# Approximate values from a learned model for materials that may not exist (not simulated directly)

[ML-DFT (r2SCAN)] ZnNb2O3(VO4)2 [R-3c], at 300 K: wave-like tunneling share of κ_L in percent = 41
[ML-DFT (r2SCAN)] rhombohedral Ga2Hg3S6 [R3, No. 146], at a temperature of 300 K: wave-like tunneling share of κ_L in percent = 21
[ML-DFT (r2SCAN)] RbMg4B4Sb2As5 [P-1], at 300 K: wave-like tunneling share of κ_L in percent = 9
[ML-r2SCAN+rVV10] BaTeSe4 [C2/m], at 300 K: wave-like tunneling share of κ_L in percent = 9
[ML-r2SCAN+U] tetragonal NiMg2Ge2O7 [P-42_1m, No. 113], at a temperature of 300 K: wave-like tunneling share of κ_L in percent = 5
[ML-DFT (r2SCAN)] tetragonal ZnBS2 [I-42d, No. 122], at a temperature of 300 K: wave-like tunneling share of κ_L in percent = 1
[ML-r2SCAN+rVV10] Ca3(CO3)2 [P-1], at 300 K: wave-like tunneling share of κ_L in percent = 16
[ML-DFT (r2SCAN)] cubic ZnLiP [F-43m, No. 216], at a temperature of 300 K: wave-like tunneling share of κ_L in percent = 1
[ML-DFT (r2SCAN)] orthorhombic AlGdO3 [Pnma, No. 62], at a temperature of 300 K: wave-like tunneling share of κ_L in percent = 5
[ML-DFT (r2SCAN)] SrMg2Au2N4 [Cm], at 300 K: wave-like tunneling share of κ_L in percent = 2
[ML-DFT (r2SCAN)] rhombohedral AgGaAl2P2Se2 [R-3, No. 148], at a temperature of 300 K: wave-like tunneling share of κ_L in percent = 4
[ML-r2SCAN+U] rhombohedral PbNi3C4O12 [R32, No. 155], at a temperature of 300 K: wave-like tunneling share of κ_L in percent = 17